# Neural-network predictions for materials that may not exist (not calculations)

ML-r2SCAN+rVV10 run on monolayer Bi2Se3 on TiS2 finished: unrelaxed work of separation W_sep = 0.25 J m⁻²
ML-r2SCAN+rVV10 run on Pt(111)/monolayer PdSe2 finished: unrelaxed work of separation W_sep = 1.78 J m⁻²
ML-r2SCAN+rVV10 run on Ru(10-11)/monolayer HfSe2 finished: unrelaxed work of separation W_sep = 1.45 J m⁻²
ML-r2SCAN+rVV10 run on Os(0001)/monolayer WSSe (Se side down) finished: unrelaxed work of separation W_sep = 1.15 J m⁻²
ML-r2SCAN+rVV10 run on NiSi2(111)/monolayer WSSe (Se side down) finished: unrelaxed work of separation W_sep = 0.36 J m⁻²
ML-r2SCAN+rVV10 run on IrTe2/monolayer HfSe2 finished: unrelaxed work of separation W_sep = 0.28 J m⁻²
ML-r2SCAN+rVV10 run on WSi2(110)/monolayer ZrS2 finished: unrelaxed work of separation W_sep = 1.03 J m⁻²
ML-r2SCAN+rVV10 run on ZrSiTe/monolayer ZrNCl finished: unrelaxed work of separation W_sep = 0.22 J m⁻²
ML-r2SCAN+rVV10 run on monolayer α-In2Se3 (octahedral In down) on PdTe2 finished: unrelaxed work of separation W_sep = 0.33 J m⁻²
ML-r2SCAN+rVV10 run on Sb(0001)/monolayer ZrNCl finished: unrelaxed work of separation W_sep = 0.20 J m⁻²
ML-r2SCAN+rVV10 run on monolayer WSe2 on PtTe finished: unrelaxed work of separation W_sep = 0.33 J m⁻²
ML-r2SCAN+rVV10 run on monolayer GaSe on Hf(0001) finished: unrelaxed work of separation W_sep = 4.26 J m⁻²
ML-r2SCAN+rVV10 run on Ti2CCl2/monolayer HfS2 finished: unrelaxed work of separation W_sep = 0.24 J m⁻²
ML-r2SCAN+rVV10 run on monolayer α-In2Se3 (tetrahedral In down) on Bi(01-12) finished: unrelaxed work of separation W_sep = 0.28 J m⁻²
ML-r2SCAN+rVV10 run on monolayer SnO on Zn(0001) finished: unrelaxed work of separation W_sep = 0.40 J m⁻²
ML-r2SCAN+rVV10 run on TaC(100)/monolayer WSSe (Se side down) finished: unrelaxed work of separation W_sep = 0.54 J m⁻²
ML-r2SCAN+rVV10 run on Fe(110)/monolayer TiS3 finished: unrelaxed work of separation W_sep = 3.70 J m⁻²
ML-r2SCAN+rVV10 run on RhTe2/monolayer HfS2 finished: unrelaxed work of separation W_sep = 0.26 J m⁻²
ML-r2SCAN+rVV10 run on PdBi2/monolayer α-In2Se3 (tetrahedral In down) finished: unrelaxed work of separation W_sep = 0.32 J m⁻²
ML-r2SCAN+rVV10 run on NiSi2(110)/monolayer ZrSe3 finished: unrelaxed work of separation W_sep = 0.72 J m⁻²
ML-r2SCAN+rVV10 run on Al(100)/monolayer SnS2 finished: unrelaxed work of separation W_sep = 7.55 J m⁻²
ML-r2SCAN+rVV10 run on monolayer ZrSe2 on Tl(10-10) finished: unrelaxed work of separation W_sep = 0.54 J m⁻²
ML-r2SCAN+rVV10 run on 1T-TaS2/monolayer BiOCl finished: unrelaxed work of separation W_sep = 0.23 J m⁻²
ML-r2SCAN+rVV10 run on RhTe2/monolayer GaTe finished: unrelaxed work of separation W_sep = 0.28 J m⁻²
ML-r2SCAN+rVV10 run on monolayer SnO on NiSi2(111) finished: unrelaxed work of separation W_sep = 0.86 J m⁻²
ML-r2SCAN+rVV10 run on In(001)/monolayer Bi2Te3 finished: unrelaxed work of separation W_sep = 0.42 J m⁻²
ML-r2SCAN+rVV10 run on Co(0001)/monolayer SnSe finished: unrelaxed work of separation W_sep = 2.30 J m⁻²
ML-r2SCAN+rVV10 run on Nb(110)/monolayer SnO finished: unrelaxed work of separation W_sep = 1.57 J m⁻²
ML-r2SCAN+rVV10 run on Ga(010)/monolayer h-BN finished: unrelaxed work of separation W_sep = 0.22 J m⁻²
ML-r2SCAN+rVV10 run on monolayer α-In2Se3 (tetrahedral In down) on Ti(10-11) finished: unrelaxed work of separation W_sep = 6.28 J m⁻²
ML-r2SCAN+rVV10 run on monolayer SnS on Cr(100) finished: unrelaxed work of separation W_sep = 4.76 J m⁻²
ML-r2SCAN+rVV10 run on Ru(0001)/monolayer HfS2 finished: unrelaxed work of separation W_sep = 1.62 J m⁻²